# Neural-network predictions for possibly hypothetical materials

At the ML-r2SCAN+U level, a neutral Fe vacancy in SrFeF5 in P21/c (Fe-rich) shows an energy of formation of 11.32 eV. According to ML-r2SCAN+rVV10, a-P<sub>2</sub>O<sub>5</sub>–TiO<sub>2</sub>–ZrO<sub>2</sub> (72.4 mol% P<sub>2</sub>O<sub>5</sub>, 19 mol% TiO<sub>2</sub>, 8.6 mol% ZrO<sub>2</sub>) (remark: a learned potential made the glass) has a density of 2.80 g cm⁻³. At the ML-r2SCAN+rVV10 level, In and Zr on each other's sites in InZrSe2 in P-3m1 (charge: 0) shows a site-exchange energy for two neighboring atoms of 2.16 eV. At the ML-DFT (r2SCAN) level, LuMg<sub>6</sub>S<sub>6</sub>Se<sub>2</sub>Tl in R-3m, No. 166 (temperature: 300) shows an isotropic average of the lattice thermal conductivity tensor at 300 K without isotopic disorder (phonon Boltzmann equation, r2SCAN meta-GGA) of 4.1 W/(m K). According to ML-r2SCAN+U on a learned potential's paths, lithium vacancy hopping in Fe<sub>2</sub>LiO<sub>8</sub>Rh<sub>3</sub> in R-3m, No. 166 (ion charge: 3, path: the easiest) has a migration energy of 0.82 eV. According to ML-r2SCAN+rVV10, Ba4Y4Ag4Te7Se4O in P-1 has an incompressibility of 47.9 GPa. According to ML-hybrid DFT (HSE06), a protactinium interstitial (Pa<sub>i</sub>) in O<sub>4</sub>PaY in R-3m, No. 166 (remark: further charges may be stable) has a (+1/0) donor level above the valence band of 4.23 eV. At the ML-hybrid DFT (HSE06) level, erbium gallium garnet (Er<sub>3</sub>Ga<sub>5</sub>O<sub>12</sub>) shows an electronic contribution to the dielectric constant of 3.67. At the ML-DFT (r2SCAN) level, the (31-1) facet of MnO in C2/c, No. 15 shows an IP of 3.80 eV. At the ML-DFT (r2SCAN) level, Nd(BrH)2Cl in P21/m shows an average electron effective mass of 1.93 m0. At the ML-r2SCAN+rVV10 level, bilayer BiSe2O5(ONa) (remark: this method failed a lab check) shows an energy per unit area required to separate the layers of 0.392 J/m2. At the ML-DFT (r2SCAN) level, the (100) facet of Hf<sub>3</sub>N<sub>4</sub>Na in Cmmm, No. 65 shows a surface energy per unit area of 1.27 J/m2. At the ML-DFT (r2SCAN) level, Au<sub>3</sub>Cu<sub>7</sub>Ga<sub>4</sub> in C2/m, No. 12 shows a plasma frequency ω<sub>p</sub> of 6.50 eV. According to ML-r2SCAN with HSE06 band edges, the AlGaAs<sub>2</sub>(001)–Ti<sub>3</sub>Pt<sub>5</sub> interface (remark: this method failed a lab check) has a Schottky barrier height for electrons of 0.87 eV. At the ML-r2SCAN+rVV10 with HSE06 band edges level, a Ta(110)/antifluorite-type Na<sub>2</sub>O(110) stack shows a Schottky barrier height for electrons of -0.07 eV. According to ML-DFT (r2SCAN), Al<sub>8</sub>CoLiPb<sub>8</sub>Pd<sub>8</sub> in P-42m, No. 111 has a shear modulus of 27.7 GPa. According to ML-DFT (r2SCAN), the (113) facet of B<sub>2</sub>Ir<sub>3</sub> in Fdd2, No. 43 has a surface energy per unit area of 2.15 J/m2. According to ML-r2SCAN+rVV10, Br<sub>6</sub>K<sub>2</sub>RbTl<sub>3</sub> in C2/m, No. 12 has a shear modulus of 6.8 GPa. According to ML-DFT (r2SCAN), GaGeTi<sub>2</sub> in R-3m, No. 166 has a plasma frequency ω<sub>p</sub> of 4.11 eV. According to ML-DFT (r2SCAN), La<sub>6</sub>Ru<sub>2</sub>Sn in C2/m, No. 12 has a shear modulus of 17.3 GPa. At the ML-DFT (r2SCAN) level, the (10-10) facet of Pt<sub>2</sub>RhSb<sub>3</sub> in P6<sub>3</sub>/mmc, No. 194 shows a S adsorption energy (r2SCAN) of -0.25 eV. At the ML-DFT (r2SCAN) level, Ag<sub>4</sub>GdSb<sub>2</sub>Se<sub>8</sub>Tb in P-3c1, No. 165 shows an electronic contribution to the dielectric constant of 13.5. According to ML-DFT (r2SCAN), Ta2Ti5SnO17 in Cmmm has a r2SCAN electronic dielectric constant of 5.99. At the ML-DFT (r2SCAN) level, B<sub>2</sub>S<sub>6</sub>Sr<sub>3</sub> in C2/c, No. 15 shows an isotropic average of the lattice thermal conductivity tensor at 300 K without isotopic disorder (phonon Boltzmann equation, r2SCAN meta-GGA) of 1.63 W/(m K). According to ML-DFT (r2SCAN), As<sub>5</sub>Bi<sub>3</sub>SrZn<sub>15</sub> in P-1, No. 2 has a predicted bandgap energy of 0.00 eV. At the ML-r2SCAN+rVV10 level, a-Ge<sub>39</sub>As<sub>11</sub>Sb<sub>4</sub>Te<sub>46</sub> (at.%) (remark: a learned potential made the glass) shows a density of 5.44 g cm⁻³. According to ML-DFT (r2SCAN), the (11-1) facet of Cu<sub>2</sub>HgSeSiTe<sub>3</sub> in Cm, No. 8 has a surface energy per unit area of 0.34 J/m2. According to ML-DFT (r2SCAN), a neutral vacancy on the platinum sublattice (V<sub>Pt</sub>) in Mn<sub>2</sub>Pt<sub>3</sub>Zn in P4/mmm, No. 123 (μ_Pt at the Pt-rich limit) has an energy of formation of 2.10 eV. At the ML-HSE06 + SOC level, the junction between Zn<sub>0.6875</sub>Mg<sub>0.3125</sub>S<sub>0.125</sub>Se<sub>0.875</sub> and GaSb<sub>0.375</sub>P<sub>0.625</sub> on a (001) GaAs substrate (remark: this method failed a lab check) shows a VBO (first layer − the second layer) of -1.49 eV. At the ML-DFT (r2SCAN) level, ScPd on InAlP2(110) shows an areal energy density of the interface of -0.16 J/m2. According to ML-r2SCAN+rVV10, Cl<sub>3</sub>IrSe<sub>6</sub> in R-3c, No. 167 has an isotropic average of the lattice thermal conductivity tensor at 300 K without isotopic disorder (phonon Boltzmann equation, r2SCAN meta-GGA) of 1.49 W/(m K). At the ML-r2SCAN with HSE06's shift level, a-Al<sub>2</sub>O<sub>3</sub>–ZrO<sub>2</sub>–Sc<sub>2</sub>O<sub>3</sub>–GeO<sub>2</sub> (47.2 mol% Al<sub>2</sub>O<sub>3</sub>, 29.9 mol% ZrO<sub>2</sub>, 10.2 mol% Sc<sub>2</sub>O<sub>3</sub>, 12.6 mol% GeO<sub>2</sub>) (remark: a learned potential made the glass; this method failed a lab check) shows a predicted Tauc-plot optical bandgap of 5.53 eV.